Estimates, from a fitted model

# ML-estimated fundamental gap [eV]; ML-estimated thermal conductivity κ [W m⁻¹ K⁻¹]; ML-estimated formation enthalpy [eV/at.]; ML-estimated bulk modulus [GPa]
BiOCl0.23Br0.77 (P4/nmm, no. 129) | 2.79 0.9 -1.24 46.1
CdF6K4 | 7.36 1.9 -2.83 33.5
CsTeI2Cl | 1.57 0.32 -0.98 12.7
Y2Cl5 (P2_1/m, no. 11) | 1.87 1.5 -2.45 27.0
Pr2SCl4 (C2/c, no. 15) | 4.41 1.0 -2.62 46.5
Pb1.92Ba0.08Sb2O7 | 3.23 2.3 -1.57 106
KGaSiO4 | 6.35 2.9 -2.72 55
Cs5SnSb2.55Al0.45 | 0.89 0.36 -0.55 14.6
Bi2S0.95Se0.05O2 | 1.62 1.0 -1.02 54
K2Re0.9Tc0.1Cl6 | 2.06 0.9 -1.53 17.5
LaH1.6S0.21O0.49 | 2.68 2.9 -1.69 69
ScLiSe2 (P2_12_12_1, no. 19) | 2.09 2.5 -1.78 47.2
Li2EuSiS4 | 2.68 1.9 -1.62 46.0
Ca2HVO6 | 3.31 2.9 -2.58 61
NiPdS3 | 0.33 6.5 -0.39 82
Li2CoSn3S7.85O0.15 | 1.38 1.1 -0.76 48.2
Al0.85In0.15N | 4.56 15 -1.39 187
Mg3CuC4N8 | 3.18 6.0 -0.41 86
Tm1.2Er0.8O3 | 5.41 5.2 -3.92 151
BiOBr0.9I0.1 | 2.29 0.9 -1.16 41.8
TbPbO4Br | 2.89 1.3 -1.94 72
Y2W6Se6S9 | 1.09 5.6 -0.97 59
CaWN2 | 1.26 28 -1.13 231
Zr0.4Si0.6N2 | 3.83 22 -0.98 226
RuS0.3Se1.7 | 0.95 8 -0.57 157
Ba3FeSe4Cl (Pnma) | 1.33 0.8 -1.88 37.2
Gd4ScAlS9 (Aea2, no. 41) | 2.39 1.0 -2.15 76
BeZnCe2P4 (I-4, no. 82) | 0.75 3.1 -1.06 83
Y2S2.85As0.15 | 2.50 1.8 -2.33 78
GaAs0.4N0.6 | 1.38 14 -0.43 128
RbBiTe2 | 0.58 0.68 -0.61 27.6
Ga2Co2Bi2O9 | 1.79 2.8 -1.58 98